Calculated results with some random noise added

c-boron nitride, sulfur–silicon complex (S_N–Si_B) / approximate HSE06 hybrid DFT / binding energy (positive if they attract) (Fermi level at mid-gap) -1.95 eV
rhombohedral LaAlO3 (R-3c), Mg on Al's site next to a vacancy of O / approximate HSE06 hybrid DFT / binding energy (positive if they attract) (Mg_Al(-1) + v_O(+2) → Mg_Al–v_O(+1)) 0.54 eV
monoclinic ZrO2 (P21/c), Ge on Zr's site next to La on Zr's site / approximate HSE06 hybrid DFT (remark: the host may rearrange around La_Zr(+1)) / binding energy (positive if they attract) (Ge_Zr(+1) + La_Zr(+1) → Ge_Zr–La_Zr(+2)) 0.86 eV
monoclinic HfO2 (P21/c), S on O's site next to interstitial H / approximate HSE06 hybrid DFT (remark: a level of S_O–H_i may be missing) / binding energy (positive if they attract) (between neutral defects) 0.11 eV